Machine-learning estimates, not calculations

Formula & Space group & Case & Method & Remark & Result \\
\hline
Si & - & nearest-neighbor Co(Si)–Ni(i) pair & estimated DFT-HSE06 & - & E_bind for Co(Si)′ + Ni(i)^× ⇌ (Co(Si)-Ni(i))′ (isolated defects minus complex) 0.35 eV \\
bixbyite In2O3 & - & nearest-neighbor S(O)–Zr(In) pair & surrogate DFT-HSE06 & - & E_bind for S(O)^•• + Zr(In)^• ⇌ (S(O)-Zr(In))^••• (isolated defects minus complex) -0.81 eV \\
antiferrodistortive SrTiO3 & - & nearest-neighbor Zn(Sr)–Va(Sr) pair & ML-predicted DFT-HSE06 & - & E_bind for neutral defects (isolated defects minus complex) 0.25 eV \\
MgO & Fm-3m & interstitial C next to interstitial H & ML-DFT-HSE06 & - & E_bind for C(i)′ + H(i)^• ⇌ (C(i)-H(i))^× (isolated defects minus complex) 2.29 eV \\
ZrSiO4 & I41/amd & Cu on Zr's site next to Li on Zr's site & surrogate DFT-HSE06 & - & E_bind for Cu(Zr)′ + Li(Zr)^× ⇌ (Cu(Zr)-Li(Zr))′ (isolated defects minus complex) 1 eV \\
rutile SnO2 & - & diffusion of interstitial C, neutral & estimated DFT-r2SCAN & - & migration barrier 1.51 eV \\
wurtzite BeO & P63mc & Li on Be's site next to Nb on Be's site & ML-DFT-HSE06 & - & E_bind for Li(Be)′ + Nb(Be)^••• ⇌ (Li(Be)-Nb(Be))^•• (isolated defects minus complex) 1.82 eV \\
4H-SiC & P63mc & interstitial Co next to interstitial vanadium (V, which isn't a vacancy) & ML-estimated DFT-HSE06 & shallow levels aren't counted & (+2/+3) CTL above the VBM 0.62 eV \\
InP & - & migration of the W(In)–Va(In) pair, -2 charge state & ML-DFT-HSE06 & - & migration barrier 2.2 eV \\
CdTe & - & migration of the F(Te)–Va(Te) pair, +1 charge state & ML-DFT-HSE06 & - & migration barrier 1.68 eV \\
AlN & - & migration of the O(N)–Va(N) pair, neutral & surrogate DFT-HSE06 & - & migration barrier 4.99 eV \\
α-quartz SiO2 & P3221 & Re on Si's site next to interstitial H & ML-DFT-HSE06 & - & E_bind for neutral defects (isolated defects minus complex) 2.49 eV \\
monoclinic ZrO2 & #14 & nearest-neighbor Sn(Zr)–N(i) pair & estimated DFT-HSE06 & shallow levels aren't counted & (+1/+2) CTL above the VBM 2.03 eV \\
hexagonal GeO2 & - & nearest-neighbor Zn(Ge)–N(i) pair & ML-estimated DFT-HSE06 & - & E_bind for Zn(Ge)^• + N(i)^•• ⇌ (Zn(Ge)-N(i))^••• (isolated defects minus complex) 1.4 eV \\
C & Fd-3m & Li on C's site next to O on C's site & ML-predicted DFT-HSE06 & shallow levels aren't counted & (-1/0) CTL above the VBM 1.9 eV \\
rhombohedral LaAlO3 & - & diffusion of interstitial Fe, +2 charge state & estimated DFT-r2SCAN & - & migration barrier 2.14 eV \\
θ-Al2O3 & C2/m & interstitial Cl next to interstitial Ni & ML-predicted DFT-HSE06 & shallow levels aren't counted & (-1/0) CTL above the VBM 4.34 eV \\
Si2N2O & Cmc21 & La on Si's site next to Sb on Si's site & ML-predicted DFT-HSE06 & - & E_bind for La(Si)^• + Sb(Si)^• ⇌ (La(Si)-Sb(Si))^•• (isolated defects minus complex) -0.04 eV \\
fluorite CaF2 & - & Hf on the Ca site next to an interstitial vanadium atom & ML-predicted DFT-HSE06 & - & E_bind for Fermi level in the middle of the gap (isolated defects minus complex) -1.16 eV \\
anatase (TiO2) & - & nearest-neighbor C(Ti)–Mg(Ti) pair & ML-estimated DFT-HSE06 & - & E_bind for neutral defects (isolated defects minus complex) 1.06 eV \\
romarchite (SnO) & - & nearest-neighbor Cu(Sn)–F(i) pair & estimated DFT-HSE06 & - & E_bind for Fermi level at the conduction band minimum (isolated defects minus complex) 0.01 eV \\
hexagonal La2O3 & #164 & nearest-neighbor F(O)–P(La) pair & surrogate DFT-HSE06 & shallow levels aren't counted & (-1/+1) CTL above the VBM 4.19 eV \\
β-Ga2O3 & C2/m & Ba on Ga's site next to Ti on Ga's site & estimated DFT-HSE06 & shallow levels aren't counted & (0/+1) CTL below the CBM 3.25 eV \\
rhombohedral YOF & - & diffusion of interstitial Bi, +5 charge state & surrogate DFT-HSE06 & - & migration barrier 2.84 eV \\